Estimated by a model fitted to DFT

orthorhombic KO (111)/rhombohedral CaMgC2O6 (10-14) / ML-r²SCAN+rVV10 / ideal work of separation: 0.41 J m-2
orthorhombic BaPd (010)/tetragonal AgLaOS (001) / ML-r²SCAN+rVV10 (remark: this method failed a lab check: work of separation) / ideal work of separation: 1.69 J m-2
Pm-3n V3Sn(110) on I4/m Nb5Se4(100) / ML-r²SCAN+rVV10 / ideal work of separation: 3.17 J m-2
δ-MoN-structured MoN (10−10)–Pb (001) interface / ML-r²SCAN+rVV10 (remark: this method has passed no lab check, and failed one on pairs that react) / ideal work of separation: 0.96 J m-2
Fm-3m HfN(100) on F-43m Li2AgSb(100) / ML-r²SCAN+rVV10 (remark: this method failed a lab check: work of separation) / ideal work of separation: 1.55 J m-2
tetragonal CuAl2 (110)/cubic YZn (100) / ML-r²SCAN+rVV10 / ideal work of separation: 2.73 J m-2
cubic MgAu (100)/tetragonal Mn2Au (001) / ML-r²SCAN+rVV10 / ideal work of separation: 3.18 J m-2
hexagonal TaB2 (0001)/rhombohedral Al2O3 (0001) / ML-r²SCAN+rVV10 (remark: this method failed a lab check: work of separation) / ideal work of separation: 1.44 J m-2
trigonal MgBe2N2 (0001)/rock-salt TbN (100) / ML-r²SCAN+rVV10 / ideal work of separation: 1.09 J m-2
rhombohedral BaGeF6 (10-10)/tetragonal Ba2OTe (001) / ML-r²SCAN+rVV10 / ideal work of separation: 0.33 J m-2
cubic ScSb (100)/PuBr3-type DyCl3 (001) / ML-r²SCAN+rVV10 (remark: this method failed a lab check: work of separation) / ideal work of separation: 0.27 J m-2
hexagonal TiB2 (0001)/orthorhombic IrSi (011) / ML-r²SCAN+rVV10 / ideal work of separation: 5.02 J m-2
cubic Fe3O4 (100)/orthorhombic SrHfO3 (010) / ML-r²SCAN+rVV10 (remark: this method failed a lab check: work of separation) / ideal work of separation: 2.23 J m-2
Fm-3m Ag(111) on P-3m1 CaI2(0001) / ML-r²SCAN+rVV10 (remark: this method failed a lab check: work of separation) / ideal work of separation: 0.32 J m-2
hexagonal V2AlC (0001)/cubic RuAl (111) / ML-r²SCAN+rVV10 / ideal work of separation: 5.43 J m-2
orthorhombic SrSn (010)/orthorhombic Hf3AlN (021) / ML-r²SCAN+rVV10 / ideal work of separation: 1.51 J m-2
zircon-type TaBO4 (110)/cubic GaN (110) / ML-r²SCAN+rVV10 / ideal work of separation: 1.03 J m-2
NaCl-type HoS (100)/cubic C (100) / ML-r²SCAN+rVV10 (remark: this method failed a lab check: work of separation) / ideal work of separation: 2.14 J m-2
P63/mmc Mg(0001) on Pnnm CaCl2(110) / ML-r²SCAN+rVV10 (remark: this method failed a lab check: work of separation) / ideal work of separation: 0.22 J m-2
hexagonal VB2 (10-12)/tetragonal GeO2 (110) / ML-r²SCAN+rVV10 (remark: this method failed a lab check: work of separation) / ideal work of separation: 2.18 J m-2
C40 TaGe2 (10-11)/hexagonal Mo2GaC (0001) / ML-r²SCAN+rVV10 / ideal work of separation: 4.21 J m-2
MAX-phase V2GaC (0001)/tetragonal WSi2 (110) / ML-r²SCAN+rVV10 / ideal work of separation: 5.23 J m-2
hexagonal Nb3Te4 (10-10)/monoclinic SrSiO3 (11-1) / ML-r²SCAN+rVV10 (remark: this method failed a lab check: work of separation) / ideal work of separation: 0.84 J m-2
tetragonal Ti4O5 (100)/MAX-phase V2GaC (0001) / ML-r²SCAN+rVV10 / ideal work of separation: 3.31 J m-2